Properties predicted by machine learning for real and hypothetical materials (not calculations):

1. β-Ga2O3(010) contacted by ScGa3: ML-r²SCAN interface energy -0.28 J/m²
2. Na3TlF6 (space group Pna21), temperature: 300 K: ML-r²SCAN isotopically pure lattice thermal conductivity 0.99 W/(m K)
3. YAgCdTe3 (space group P21): ML-r²SCAN+rVV10 hole mass 0.54 m_e
4. In2GeSe (space group I-42d): ML-r²SCAN+rVV10 hole mass 0.61 m_e
5. SrTiO3/LaAl0.5Y0.5O3 interface, coherently strained to (001)-oriented LaAl0.5Y0.5O3: an ML model of a dielectric-dependent hybrid + SOC (remark: this method failed a lab check) hole barrier from the first layer into the second 0.44 eV
6. MgSnSbP (space group Cc), O_P defect: ML-r²SCAN+rVV10 with HSE06 band edges (remark: further charges may be stable) transition level above valence band (+1/0) 0.36 eV
7. ZnSiO3 (space group C2/c), F_O defect, under the most favorable growth conditions for the defect: ML-r²SCAN with HSE06 band edges (remark: further charges may be stable) formation energy with Fermi level in mid gap -0.11 eV
8. PdGa7Rh8F48 (space group R-3): ML-r²SCAN mean electron effective mass 23.2 m_e
9. Mg2Pd7 (space group P-3m1): ML-r²SCAN formation energy -0.39 eV/atom
10. La2Bi4O9 (space group P21/c): ML-r²SCAN static dielectric constant 33.2
11. amorphous SiO2/HfO2 stack with a layer of titanium oxide at a cation areal density of 10.9×10¹⁴ cm⁻²: ML-r²SCAN (remark: a learned potential made the glass; this method failed a lab check; the HfO2 is largely crystalline) threshold shift -0.090 V
12. Sr2Si(101) surface (space group Pnma), from the bulk band edges: ML-r²SCAN ionization energy 2.74 eV
13. Pb(001) on Ta2B(101) (CuAl2 structure): ML-r²SCAN+rVV10 (remark: this method failed a lab check) work of separation 2.34 J/m²
14. Ca2Th2C5(201) surface (space group Pbam): ML-RPBE adsorption energy of N by RPBE -1.56 eV
15. CsSr4YAs4 (space group Pmc21): ML-HSE06 electronic permittivity 6.49
16. In2WO4 (space group P-3m1): ML-r²SCAN+U (remark: without LO-TO splitting) highest zone-center phonon frequency 943 cm-1